crystal & space group & method & magnetic moment [μB per atom] \\
\hline
CrCu$_{2}$O$_{5}$ & Pbam & ML-DFT (r2SCAN) & 0.001 \\